Estimated by a model fitted to DFT

{"formula": "HfSiO4", "sg": "I41/amd", "case": "Al on Hf's site next to Zn on Hf's site", "xc": "estimated HSE06", "E_bind ((Al_Hf–Zn_Hf)⁻² formed from Al_Hf⁻¹ + Zn_Hf⁻¹, positive means attraction) [eV]": 0.13}
{"formula": "w-AlN", "case": "V_Al–Cl_i center", "xc": "surrogate HSE06", "remark": "shallow levels aren't counted", "E(-2/-1) - E_VBM [eV]": 2.57}
{"formula": "β-Si3N4", "sg": "P63/m, no. 176", "case": "interstitial Br (Br_i) diffusion, charge state +3", "xc": "ML-r2SCAN", "migration barrier [eV]": 0.57}
{"formula": "α-Al2O3", "sg": "R-3c", "case": "interstitial C next to interstitial vanadium (V, which isn't a vacancy)", "xc": "estimated HSE06", "E_bind ((C_i–vanadium_i)⁺¹ formed from C_i⁰ + vanadium_i⁺¹, positive means attraction) [eV]": 2.21}
{"formula": "wurtzite GaN", "sg": "P63mc", "case": "As on N's site next to interstitial K", "xc": "surrogate HSE06", "remark": "shallow levels aren't counted", "E(+1/+2) - E_VBM [eV]": 0.05}
{"formula": "zinc-blende SiGe", "sg": "F-43m", "case": "Sb on Si's site next to interstitial Fe, an ordered alloy", "xc": "ML-predicted HSE06", "E_bind ((Sb_Si–Fe_i)⁺² formed from Sb_Si⁺¹ + Fe_i⁺¹, positive means attraction) [eV]": -0.3}
{"formula": "rutile SnO2", "sg": "P42/mnm, no. 136", "case": "Na_Sn–W_Sn center", "xc": "estimated HSE06", "remark": "shallow levels aren't counted", "E_CBM - E(-1/0) [eV]": 1.85}
{"formula": "c-BN", "case": "C_N–In_B center", "xc": "estimated HSE06", "remark": "shallow levels aren't counted", "E(+1/+2) - E_VBM [eV]": 0.2}
{"formula": "low quartz (SiO2)", "case": "C_O–Sr_Si center", "xc": "ML-HSE06", "E_bind ((C_O–Sr_Si)⁻² formed from C_O⁰ + Sr_Si⁻², positive means attraction) [eV]": 0.29}
{"formula": "cubic In2O3", "case": "C_O–Cu_In center", "xc": "ML-estimated HSE06", "E_bind ((C_O–Cu_In)⁺² formed from C_O⁺⁴ + Cu_In⁻², positive means attraction) [eV]": 4.08}
{"formula": "diamond-cubic Si", "sg": "Fd-3m, no. 227", "case": "interstitial Cl (Cl_i) diffusion, charge state -1", "xc": "ML-predicted r2SCAN", "migration barrier [eV]": 1.21}
{"formula": "o-HfO2", "sg": "Pca21, no. 29", "case": "B_Hf–Ta_Hf center", "xc": "ML-predicted HSE06", "remark": "shallow levels aren't counted", "E(-8/-6) - E_VBM [eV]": 6.03}
{"formula": "cubic Y2O3", "sg": "Ia-3, no. 206", "case": "Sn_Y–V_O center", "xc": "ML-estimated HSE06", "E_bind (neutral pair from neutral constituents, positive means attraction) [eV]": 2}
{"formula": "4H-SiC", "case": "S_C–Mn_i center", "xc": "ML-predicted HSE06", "remark": "shallow levels aren't counted", "E(+2/+3) - E_VBM [eV]": 1}
{"formula": "diamond-cubic Ge", "sg": "Fd-3m, no. 227", "case": "Fe substitutional complexed with a vanadium interstitial defect", "xc": "ML-HSE06", "remark": "shallow levels aren't counted", "E_CBM - E(0/+1) [eV]": 0.14}
{"formula": "MgO", "sg": "Fm-3m", "case": "S on O's site next to interstitial Be", "xc": "ML-predicted HSE06", "E_bind ((S_O–Be_i)⁰ formed from S_O⁰ + Be_i⁰, positive means attraction) [eV]": 0.4}